Rough figures, taken from calculations and perturbed at random

ferroelectric orthorhombic HfO$_2$, Al at the Hf position complexed with Sr at the Hf position by approximate HSE06 → binding energy E$_b$ for Al$_\text{Hf}^{-1}$ + Sr$_\text{Hf}^{-2}$ ⇌ (Al$_\text{Hf}$–Sr$_\text{Hf}$)$^{-3}$ (positive means attraction) -0.48 eV